| Compound | Symmetry | Case | Theory | Remark | Result |
|---|---|---|---|---|---|
| Bi₂Te₃ | C2/m | Sb_Te defect, optimal growth conditions for forming the defect | ML-r2SCAN+rVV10 with HSE06 band edges | further charges may be stable | formation energy with Fermi level in mid gap 0.67 eV |
| Zn₁₆S₁₇ | C2 | Auᵢ defect | an ML model of the study of a defect (r2SCAN, against HSE06's band edges, with one trapped carrier's self-interaction removed) | further charges may be stable | defect's formation energy in mid-gap, under the growth that favours it 2.05 eV |
| CdAs₂ | I4₁22 | Cu_As defect, optimal growth conditions for forming the defect | ML-r2SCAN+rVV10 with HSE06 band edges | further charges may be stable | formation energy with Fermi level in mid gap 1.66 eV |
| Ca₅ZrTi₄O₁₅ | Cmm2 | Li_Ca defect, optimal growth conditions for forming the defect | ML-r2SCAN with HSE06 band edges | further charges may be stable | formation energy with Fermi level in mid gap 0.73 eV |
| SiSnS₄ | Cc | V_S defect, optimal growth conditions for forming the defect | ML-r2SCAN with HSE06 band edges | further charges may be stable | formation energy with Fermi level in mid gap 1.00 eV |
| Rb₃Sc₃US₈ | R3̄m | Sc_U defect, optimal growth conditions for forming the defect | ML-r2SCAN with HSE06 band edges | further charges may be stable | formation energy with Fermi level in mid gap 0.44 eV |
| Nd₃AsTe₃ | R3c | V_As defect, optimal growth conditions for forming the defect | ML-r2SCAN+rVV10 with HSE06 band edges | further charges may be stable | formation energy with Fermi level in mid gap 0.55 eV |
| InAl₃P₄ | P4̄3m | Si_Al defect | an ML model of the study of a defect (r2SCAN, against HSE06's band edges, with one trapped carrier's self-interaction removed) | further charges may be stable | defect's formation energy in mid-gap, under the growth that favours it 0.06 eV |
| Pr₃NS₃ | Pnma | Nᵢ defect, optimal growth conditions for forming the defect | ML-r2SCAN with HSE06 band edges | further charges may be stable | formation energy with Fermi level in mid gap 2.32 eV |
| GaAl₃N₄ | Pm | O_N defect, optimal growth conditions for forming the defect | ML-r2SCAN with HSE06 band edges | further charges may be stable | formation energy with Fermi level in mid gap 0.53 eV |
| Sr₂AlGeN | P2₁/m | Rb_Sr defect, optimal growth conditions for forming the defect | ML-r2SCAN with HSE06 band edges | further charges may be stable | formation energy with Fermi level in mid gap 1.13 eV |
| PbPdO3 | R3c | interstitial Ni | an ML model of the study of a defect (r2SCAN, against HSE06's band edges) | further charges may be stable | defect's formation energy in mid-gap, under the growth that favours it 1.79 eV |
| In₂AsP | R3m | Sn_In defect, optimal growth conditions for forming the defect | ML-r2SCAN+rVV10 with HSE06 band edges | further charges may be stable | formation energy with Fermi level in mid gap -0.20 eV |
| AgCd₂AlTe₄ | I4̄2m | Cd_Al defect, optimal growth conditions for forming the defect | ML-r2SCAN with HSE06 band edges | further charges may be stable | formation energy with Fermi level in mid gap 0.19 eV |
| Y₂O₃ | Ia3̄ | Zr_Y defect, optimal growth conditions for forming the defect | ML-r2SCAN with HSE06 band edges | further charges may be stable | formation energy with Fermi level in mid gap -1.46 eV |
| Na₂PtSe₂ | Cmc2₁ | Na_Pt defect, optimal growth conditions for forming the defect | ML-r2SCAN with HSE06 band edges | further charges may be stable | formation energy with Fermi level in mid gap 0.50 eV |
| Sb₁₆Se₂₁S₃ | P1̄ | Naᵢ defect | an ML model of the study of a defect (r2SCAN+rVV10, against HSE06's band edges) | further charges may be stable | defect's formation energy in mid-gap, under the growth that favours it 0.68 eV |
| Zr₂SeS₃ | C2/m | Cl_S defect, optimal growth conditions for forming the defect | ML-r2SCAN+rVV10 with HSE06 band edges | further charges may be stable | formation energy with Fermi level in mid gap -0.41 eV |
| CdIn₂SnAs₄ | I4̄2m | Hᵢ defect | an ML model of the study of a defect (r2SCAN, against HSE06's band edges) | further charges may be stable | defect's formation energy in mid-gap, under the growth that favours it 1.13 eV |
| Cu₂MoO₄ | Fddd | Pm_Mo defect, optimal growth conditions for forming the defect | ML-r2SCAN with HSE06 band edges | further charges may be stable | formation energy with Fermi level in mid gap 3.07 eV |
| CaMo₂O₇ | P2₁ | Cu_Ca defect | an ML model of the study of a defect (r2SCAN, against HSE06's band edges) | further charges may be stable | defect's formation energy in mid-gap, under the growth that favours it 0.35 eV |
| Sr₃WO₆ | R3̄ | La_Sr defect, optimal growth conditions for forming the defect | ML-r2SCAN with HSE06 band edges | further charges may be stable | formation energy with Fermi level in mid gap -0.97 eV |
| Sc₂O₃ | Ia3̄ | Liᵢ defect, optimal growth conditions for forming the defect | ML-r2SCAN with HSE06 band edges | further charges may be stable | formation energy with Fermi level in mid gap -0.84 eV |
| Pr₅Si₂O₈(SeO₃)₃F | P1̄ | Cl_O defect, optimal growth conditions for forming the defect | ML-r2SCAN with HSE06 band edges | further charges may be stable | formation energy with Fermi level in mid gap 2.04 eV |
| thoreaulite (SnTa₂O₆) | - | Ti_Ta defect, optimal growth conditions for forming the defect | ML-r2SCAN with HSE06 band edges | further charges may be stable | formation energy with Fermi level in mid gap 0.07 eV |
| Y3InO6 | R-3 | interstitial H | an ML model of the study of a defect (r2SCAN, against HSE06's band edges, with one trapped carrier's self-interaction removed) | further charges may be stable | defect's formation energy in mid-gap, under the growth that favours it 0.90 eV |
| Ba₃CaS₄ | Pmn2₁ | V_S defect, optimal growth conditions for forming the defect | ML-r2SCAN with HSE06 band edges | further charges may be stable | formation energy with Fermi level in mid gap -0.68 eV |
| cinnabar-type HgTe | - | La_Hg defect, optimal growth conditions for forming the defect | ML-r2SCAN+rVV10 with HSE06 band edges | further charges may be stable | formation energy with Fermi level in mid gap 1.08 eV |
| SrO | Fm3̄m | N_O defect, optimal growth conditions for forming the defect | ML-r2SCAN with HSE06 band edges | further charges may be stable | formation energy with Fermi level in mid gap 1.00 eV |
| WMoS₄ | Cmm2 | Ni_W defect, optimal growth conditions for forming the defect | ML-r2SCAN+rVV10 with HSE06 band edges | further charges may be stable | formation energy with Fermi level in mid gap 2.65 eV |
| BiCoC₃O₃ | I4₁/amd | W_Bi defect | an ML model of the study of a defect (r2SCAN+rVV10, against HSE06's band edges) | further charges may be stable | defect's formation energy in mid-gap, under the growth that favours it 5.43 eV |
| Mg4Cd6Pb2Se9S3 | C2 | Cd vacancy, in the growth that favours it most | ML-r2SCAN+rVV10 with HSE06 band edges | further charges may be stable | formation energy with Fermi level in mid gap 0.84 eV |